Estimates, from a fitted model

# ML-estimated band gap [eV]
Mn$_{2.85}$Se$_{0.15}$V$_{2}$Si$_{3}$O$_{12}$ | 2.1
ZrAs$_{2}$S$_{7}$ | 2.0
Y$_{3}$Pr$_{0.1}$Mg$_{1.9}$Sb$_{3}$O$_{14}$ | 4.7
aluminum cobalt bromide AlCoBr$_{4}$ | 3.2
GeMo$_{3}$Au$_{2}$S$_{11}$ | 1.4
Sr$_{4}$TaAlRe$_{2}$O$_{15}$ | 2.7
AsPPt$_{0.98}$Pd$_{0.02}$ | 0.45
titanium vanadium indium oxide TiV$_{0.5}$In$_{0.5}$O$_{4}$ | 2.9
CsInPb2S6 | 1.9
potassium samarium chromium oxide KSmCrO$_{5}$ | 2.2
calcium dysprosium copper oxide CaDy$_{2}$CuO$_{5}$ | 2.3
Zn0.8Se0.2P2 | 1.5
Ge(SeS3)2 | 2.4
R$\bar{3}$c NaCa$_{3}$SbO$_{6}$ | 4.5
potassium holmium telluride KHoTe$_{2}$ (R$\bar{3}$m) | 2.4
tin strontium sulfide Sn$_{0.62}$Sr$_{0.38}$S | 1.7
Cd$_{0.75}$In$_{2.1}$Na$_{0.2}$Te$_{3.3}$Se$_{0.7}$ | 1.3
calcium copper gadolinium oxide Ca$_{2}$Cu$_{5}$Gd$_{2}$O$_{10}$ | 1.4
Pnma BiS$_{0.94}$O$_{0.06}$Cl | 1.9
Cd(NH$_{3}$)$_{2}$Br$_{2}$ | 4.3
Li$_{2}$CoSe$_{2}$O$_{8}$ | 3.6
Ag2BiP2Se7 | 1.4
cadmium manganese gallium oxide Cd$_{0.8}$Mn$_{0.2}$Ga$_{2}$O$_{4}$ | 3.3
cadmium cobalt telluride CdCoTe$_{2}$ | 0.9
yttrium thulium sulfide Y$_{0.08}$Tm$_{4.92}$S$_{7}$ | 2.7
Al2SrGeS6 | 3.4
AgSeSmTe | 1.3
sodium silver gallium sulfide Na$_{0.4}$Ag$_{0.6}$GaS$_{2}$ | 2.7
tin titanium selenide Sn$_{0.95}$Ti$_{0.05}$Se$_{2}$ | 1.1
Hf0.3Ti0.7O2 | 3.4
barium erbium iron oxide Ba$_{3}$ErFeO$_{6}$ | 2.4
barium gallium oxide BaGa$_{2}$O$_{6}$ | 4.1